HfW2 on diamond(110)
functional: ML-r2SCAN with HSE06 band edges
remark: this method failed a lab check
n-type SBH: 4.30 eV

ErO(NO₃) (Aem2, #39), V_N× defect, μ_N at the N-rich limit
functional: ML-r²SCAN
E_f: 3.22 eV

double perovskite Mn₂CrSbO₆(1 0 0) slab, from the bulk band edges
functional: ML-r²SCAN
ionization potential: 5.38 eV

SrCaPbMoO₆(2 1 0) slab (Pc, #7), from the bulk band edges
functional: ML-HSE06
ionization potential: 6.16 eV

MoSn₂ (Pnma, #62)
functional: ML-r²SCAN
bulk modulus: 121 GPa

F4̄3m TbNiSb(110) covered by Pnma NiGe(001)
functional: ML-r2SCAN+rVV10 with HSE06 band edges
remark: this method failed a lab check; 4f levels left out
n-type SBH: 0.19 eV

amorphous SiO₂/HfO₂ stack with an oxide layer whose cations are 50% tin and 50% lanthanum
functional: ML-r²SCAN
remark: a learned potential made the glass; this method failed a lab check; the HfO2 is largely crystalline
shift in threshold voltage: -0.365 V

Te₃MoAs₂S₂ (Cc, #9)
functional: ML-r²SCAN
ε_elec from r2SCAN: 14.5

Eu₂BN₂I (P2₁/m, #11), Te_I defect, at the chemical potential limit most favorable to the defect
functional: ML-r2SCAN with HSE06 band edges
remark: further charges may be stable
energy of defect formation with the Fermi level at the gap centre: 0.72 eV

Ca₂NbWO₆ (P2₁/m, #11)
functional: ML-r2SCAN+U
mh: 3.17 m_0

YAuGe(1 1 0) slab (F4̄3m, #216), from the bulk band edges
functional: ML-r²SCAN
ionization potential: 3.72 eV

Ba₂AmPaO₆ (I4/m, #87)
functional: ML-r²SCAN
electron effective mass m*: 8.9 m_0